Estimates, from a fitted model

# ML-estimated thermal conductivity [W/(cm K)]; ML-estimated formation enthalpy [eV/atom]; ML-estimated linear thermal expansion coefficient [ppm/°C]
AgPtF5 | 0.0102 -1.38 17.9
TaNiP | 0.073 -0.78 9.2
NaAg9Te5 [R-3c] | 0.00221 -0.20 23.7
ErH5S2O8 | 0.0129 -1.63 21.4
Zn0.84Be0.16Se [F-43m] | 0.0484 -0.87 8.4
Bi2Ni2Y | 0.140 -0.44 15.4
Tl8Hg3As2Se12 | 0.00295 -0.28 19.1
TlAg5Te3 [P42/mnm] | 0.00209 -0.17 22.5
Mg3Zn6Si3As10 | 0.0224 -0.37 9.3
Cs3GaSe3 [P213] | 0.0054 -1.29 27.4
Cr7P3 | 0.062 -0.49 13.3
ScKSb | 0.0246 -0.75 22.5
KFe1.8Co0.2As2 | 0.0267 -0.37 23.6
HfHgS3 | 0.0121 -1.13 10.1
KAg5Te3 [P42/mnm] | 0.00206 -0.33 26.7
Te4As2SeO2F12 | 0.0073 -1.71 24.8